orthorhombic PbBr2(001) on top of cubic TiN(100)
functional: ML-r²SCAN+rVV10
shortest interatomic distance across the interface: 2.7 Å

P-3m1 La2O3(01-11) on P63/mmc MoS2(0001)
functional: ML-r²SCAN+rVV10
shortest interatomic distance across the interface: 3.0 Å

MAX-phase Ti2GaN(0001) on top of tetragonal V3B2(110), lattice match 2
functional: ML-r²SCAN+rVV10
shortest interatomic distance across the interface: 2.3 Å

orthorhombic GdScO3(110) on top of cubic KHgF3(100)
functional: ML-r²SCAN+rVV10
shortest interatomic distance across the interface: 2.0 Å